Surrogate-model predictions

Calculations on a TaN(10-10) (P-6m2)/tetragonal Ni3P(100) junction with ML-r²SCAN+rVV10 yield a work of separation of 2.08 J/m2.
With ML-r²SCAN+rVV10, we obtain for a cubic NbO(110)/orthorhombic PrScO3(001) junction (remark: this method failed a lab check: work of separation) a work of separation of 2.22 J/m2.
Calculations on a hexagonal WSe2(0001)/α-NaFeO2-type KBiS2(11-20) junction with ML-r²SCAN+rVV10 yield a work of separation of 0.33 J/m2.
With ML-r²SCAN+rVV10, we obtain for Ba(110)/W2B(101) (remark: this method has passed no lab check, and failed one on pairs that react) a work of separation of 2.21 J/m2.
With ML-r²SCAN+rVV10, we obtain for an α-Co2Si(001)/high-temperature BaSiO3(001) junction (remark: this method failed a lab check: work of separation) a work of separation of 1.04 J/m2.
Calculations on Pm-3m CuAu3(110) on P42/mnm GeO2(110) with ML-r²SCAN+rVV10 (remark: this method failed a lab check: work of separation) yield a work of separation of 1.1 J/m2.
Calculations on a monoclinic Pt5Se4(001)/face-centered cubic Pt(110) junction with ML-r²SCAN+rVV10 yield a work of separation of 2.53 J/m2.
Calculations on a hexagonal YB2(11-20)/tetragonal BaSrTi2O6(110) [perovskite (100)] junction with ML-r²SCAN+rVV10 (remark: this method failed a lab check: work of separation) yield a work of separation of 1.78 J/m2.
With ML-r²SCAN+rVV10, we obtain for Im-3m Fe(110) on Pm-3m TmMg(100) a work of separation of 3.15 J/m2.
With ML-r²SCAN+rVV10, we obtain for R-3m NaErS2(0001) on P-3m1 La2O3(01-11) a work of separation of 0.61 J/m2.
With ML-r²SCAN+rVV10, we obtain for Fm-3m Co(100) on Pm-3m YPd3(111) a work of separation of 3.01 J/m2.
With ML-r²SCAN+rVV10, we obtain for CuZn(110) on Sr-ended SrHfO3(010) (orthorhombic perovskite structure) (remark: this method failed a lab check: a work of adhesion's change between two substrates) a work of separation of 1.05 J/m2.
Calculations on Fm-3m TbN(100) on R-3 BaSnF6(01-12) with ML-r²SCAN+rVV10 yield a work of separation of 0.99 J/m2.
With ML-r²SCAN+rVV10, we obtain for a tetragonal NbPd3(001)/cubic RbCl(110) junction (remark: this method failed a lab check: work of separation) a work of separation of 0.63 J/m2.
With ML-r²SCAN+rVV10, we obtain for a trigonal Te(10-10)/rhombohedral RbDyS2(10-14) junction a work of separation of 0.42 J/m2.
With ML-r²SCAN+rVV10, we obtain for R-3c Zr3O(0001) on P63/mmc Ta2AlC(0001) a work of separation of 4.78 J/m2.
Calculations on a cubic Laves phase YNi2(100)/tetragonal NbP(103) junction with ML-r²SCAN+rVV10 yield a work of separation of 3.3 J/m2.
Calculations on Sr(111)/tungsten carbide-structured TaN(10−10) with ML-r²SCAN+rVV10 (remark: this method has passed no lab check, and failed one on pairs that react) yield a work of separation of 2.02 J/m2.
Calculations on a C54 RuAl2(111)/tetragonal ScPO4(110) junction with ML-r²SCAN+rVV10 yield a work of separation of 0.93 J/m2.
With ML-r²SCAN+rVV10, we obtain for a hexagonal close-packed Lu(10-11)/α-Al(110) junction a work of separation of 2.58 J/m2.
With ML-r²SCAN+rVV10, we obtain for a cubic LaH2(110)/tetragonal Sn(110) junction a work of separation of 1.44 J/m2.
Calculations on Ti(0001) on Ti-ended Ti2AlC(0001) (211 MAX structure) with ML-r²SCAN+rVV10 (remark: this method has passed no lab check, and failed one on pairs that react) yield a work of separation of 4.25 J/m2.
Calculations on a hexagonal YB2(10-11)/orthorhombic PtGe2(110) junction with ML-r²SCAN+rVV10 yield a work of separation of 2.36 J/m2.
Calculations on a hexagonal Hf(10-11)/cubic SrPd2(110) junction with ML-r²SCAN+rVV10 yield a work of separation of 3.5 J/m2.
With ML-r²SCAN+rVV10, we obtain for Ce(001) on CaWO4(001) (scheelite structure) (remark: this method failed a lab check: a work of adhesion's change between two substrates) a work of separation of 1.43 J/m2.
With ML-r²SCAN+rVV10, we obtain for In(101) on Mg-ended MgB2(0001) (aluminium diboride structure) (remark: this method has passed no lab check, and failed one on pairs that react) a work of separation of 1.45 J/m2.
Calculations on I4/mmm Pt2Si(101) on Pbam Y4C5(100) with ML-r²SCAN+rVV10 yield a work of separation of 2.06 J/m2.
Calculations on Ir(001)/SrMoO4(001) with ML-r²SCAN+rVV10 (remark: this method failed a lab check: a work of adhesion's change between two substrates) yield a work of separation of 0.94 J/m2.
With ML-r²SCAN+rVV10, we obtain for a C49 ZrSi2(010)/orthorhombic ZrSi(001) junction a work of separation of 3 J/m2.
Calculations on Pm-3m LaCd(111) on Fd-3m ZrW2(111) with ML-r²SCAN+rVV10 yield a work of separation of 3.74 J/m2.
With ML-r²SCAN+rVV10, we obtain for a Fe2P-type Pd2Si(10-10)/tetragonal LuVO4(100) junction (remark: this method failed a lab check: work of separation) a work of separation of 0.94 J/m2.
With ML-r²SCAN+rVV10, we obtain for P63/mmc Cd(10-11) on Fm-3m CsH(100) (remark: this method failed a lab check: work of separation) a work of separation of 0.67 J/m2.